Machine-learning estimates, not calculations

According to ML-predicted r2SCAN+rVV10, TaSb2(10-1) deposited on Na(110) has an ideal work of separation of 1.19 J/m2.
At the ML-predicted r2SCAN+rVV10 level, Co2B(101) deposited on tetragonal YSi2(001) shows an ideal work of separation of 4.27 J/m2.
According to ML-predicted r2SCAN+rVV10, Ti3Al(0001) deposited on ThO2(110) (remark: this method failed a lab check: work of separation) has an ideal work of separation of 1.62 J/m2.
At the ML-predicted r2SCAN+rVV10 level, Ta2B(001) deposited on fcc Co(100) shows an ideal work of separation of 6.07 J/m2.
According to ML-predicted r2SCAN+rVV10, BaNb7O9(001) deposited on AuSn4(010) has an ideal work of separation of 0.77 J/m2.
At the ML-predicted r2SCAN+rVV10 level, P4/mmm FeNi(001) on Pm-3m Cu3Au(111) shows an ideal work of separation of 3.12 J/m2.
At the ML-predicted r2SCAN+rVV10 level, Cmcm CrB(021) on Fm-3m Xe(111) (remark: this method failed a lab check: work of separation) shows an ideal work of separation of 0.25 J/m2.
According to ML-predicted r2SCAN+rVV10, Pbam Ru5Si3(110) on Pm-3m KMgH3(110) (remark: this method failed a lab check: work of separation) has an ideal work of separation of 2.24 J/m2.
At the ML-predicted r2SCAN+rVV10 level, Al(001) deposited on rock salt-structured NbN(001) (remark: this method has passed no lab check, and failed one on pairs that react) shows an ideal work of separation of 1.69 J/m2.
According to ML-predicted r2SCAN+rVV10, LiCl(100) deposited on BaAgSb(10-10) has an ideal work of separation of 0.36 J/m2.
At the ML-predicted r2SCAN+rVV10 level, Pm-3n V3Sb(100) on I4/mcm Ni2B(110) shows an ideal work of separation of 4.35 J/m2.
According to ML-predicted r2SCAN+rVV10, P63/mmc Ta4AlC3(0001) on Pnma BaCO3(100) (remark: this method failed a lab check: work of separation) has an ideal work of separation of 1.24 J/m2.
According to ML-predicted r2SCAN+rVV10, LaZn5(11-21) deposited on Ru7B3(10-10) has an ideal work of separation of 3.74 J/m2.
According to ML-predicted r2SCAN+rVV10, YIr2(100) deposited on trigonal La2O3(01-11) (remark: this method failed a lab check: work of separation) has an ideal work of separation of 1.33 J/m2.
At the ML-predicted r2SCAN+rVV10 level, ScAl3(110) deposited on Ag3PO4(110) (remark: this method failed a lab check: work of separation) shows an ideal work of separation of 3.32 J/m2.
At the ML-predicted r2SCAN+rVV10 level, Ta3AlC2(0001) deposited on ZrS2(0001) (remark: this method failed a lab check: work of separation) shows an ideal work of separation of 2.12 J/m2.
According to ML-predicted r2SCAN+rVV10, Pbcn W2C(010) on I4/mmm Sr2TiO4(110) (remark: this method failed a lab check: work of separation) has an ideal work of separation of 2.16 J/m2.
At the ML-predicted r2SCAN+rVV10 level, Pm-3m NdHg(100) on Fd-3m LaRh2(100) shows an ideal work of separation of 3.52 J/m2.
At the ML-predicted r2SCAN+rVV10 level, RuAl(110) deposited on ZrW2(110) shows an ideal work of separation of 4.92 J/m2.
According to ML-predicted r2SCAN+rVV10, P42/mnm TaO2(101) on Fm-3m Pd(100) has an ideal work of separation of 2.98 J/m2.
According to ML-predicted r2SCAN+rVV10, Fm-3m InTe(111) on Pm-3m BaMoO3(111) has an ideal work of separation of 1.83 J/m2.
At the ML-predicted r2SCAN+rVV10 level, Pm-3m TiIr3(110) on R3c BiFeO3(11-20) (remark: this method failed a lab check: work of separation) shows an ideal work of separation of 3.31 J/m2.
At the ML-predicted r2SCAN+rVV10 level, ScSi(111) deposited on cubic C(100) (remark: this method failed a lab check: work of separation) shows an ideal work of separation of 3.54 J/m2.
At the ML-predicted r2SCAN+rVV10 level, Al(111) deposited on monoclinic BiVO4(11-1) (remark: this method failed a lab check: work of separation) shows an ideal work of separation of 1.18 J/m2.
According to ML-predicted r2SCAN+rVV10, HfW2(100) deposited on Sb(0001) has an ideal work of separation of 2.87 J/m2.
According to ML-predicted r2SCAN+rVV10, P4132 Nb3Al2C(100) on Fm-3m LaSb(100) has an ideal work of separation of 1.86 J/m2.
According to ML-predicted r2SCAN+rVV10, P-31c Ti3O(10-10) on Fd-3m HfMo2(111) has an ideal work of separation of 4.49 J/m2.
According to ML-predicted r2SCAN+rVV10, Fddd RuGa2(010) on R-3m RbSmO2(10-11) has an ideal work of separation of 0.8 J/m2.
At the ML-predicted r2SCAN+rVV10 level, Os(0001) on LaAlO3(10−14) (rhombohedral perovskite structure) (remark: this method failed a lab check: a work of adhesion's change between two substrates) shows an ideal work of separation of 1.54 J/m2.
At the ML-predicted r2SCAN+rVV10 level, ThTe(110) deposited on TiO2(112) [I41/amd] (remark: this method failed a lab check: work of separation) shows an ideal work of separation of 1.74 J/m2.
According to ML-predicted r2SCAN+rVV10, Pnma BaH2(100) on C2/m PaOBr3(10-1) has an ideal work of separation of 0.66 J/m2.
At the ML-predicted r2SCAN+rVV10 level, NdMg2(100) deposited on HoHg(110) shows an ideal work of separation of 2 J/m2.